# Surrogate-model predictions for materials that may not exist (not calculations)

When migration of the O vacancy in lanthanum aluminium oxide (Cmcm, orthorhombic) (ion charge: 2, path: the easiest) is calculated with ML-HSE06 on a learned potential's paths, the activation barrier for hopping is 0.7 eV.
We ran ML-r2SCAN on a learned potential's paths on migration of the O vacancy in strontium hafnium oxide (Pm-3m, cubic) (ion charge: -2, path: the easiest) and found that its activation barrier for hopping is 0.5 eV.
When Sr migration by the vacancy mechanism in Sr3La(SiN2)2F5 (Cm) (charge: 2, path: the easiest) is calculated with ML-r2SCAN on a learned potential's paths, the activation barrier for hopping is 1.2 eV.
We ran ML-r2SCAN on a learned potential's paths on O migration by the vacancy mechanism in InGeSbO6 (P-1) (charge: -2, path: the easiest) and found that its activation barrier for hopping is 1.3 eV.
We ran ML-r2SCAN+rVV10 on a learned potential's paths on migration of the Te vacancy in AsPTe$_{3}$ (P2/m, monoclinic) (ion charge: -2, path: the easiest) and found that its activation barrier for hopping is 0.8 eV.
We ran ML-r2SCAN on a learned potential's paths on migration of the N vacancy in GaN$_{5}$Y$_{4}$ (R-3m, rhombohedral) (ion charge: -3, path: the easiest) and found that its activation barrier for hopping is 1.5 eV.
When Si migration by the vacancy mechanism in TaSi2 (P6422) (path: the easiest) is calculated with ML-r2SCAN on a learned potential's paths, the activation barrier for hopping is 0.5 eV.
When diffusion of interstitial Ca in monocalcium silicate (P2$_{1}$/c, monoclinic) (ion charge: 2, path: the easiest) is calculated with ML-r2SCAN+U on a learned potential's paths, the activation barrier for hopping is 1.1 eV.
When migration of the O vacancy in ordered Rb$_{0.25}$Na$_{0.75}$GeH$_{3}$O$_{4}$ (Pbam, orthorhombic) (ion charge: -2, path: the easiest) is calculated with ML-r2SCAN on a learned potential's paths, the activation barrier for hopping is 0.8 eV.
When migration of the Be vacancy in BePtRh$_{2}$S$_{6}$ (Cmmm, orthorhombic) (path: the easiest) is calculated with ML-r2SCAN on a learned potential's paths, the activation barrier for hopping is 1.9 eV.
When diffusion of interstitial Ca in CaNi (Pm-3m, cubic) (path: the easiest) is calculated with ML-r2SCAN on a learned potential's paths, the activation barrier for hopping is 0.1 eV.
We ran ML-r2SCAN+rVV10 on a learned potential's paths on diffusion of interstitial Ga in ordered Al$_{0.25}$Ga$_{0.75}$As (P2/m, monoclinic) (ion charge: 3, path: the easiest) and found that its activation barrier for hopping is 0.7 eV.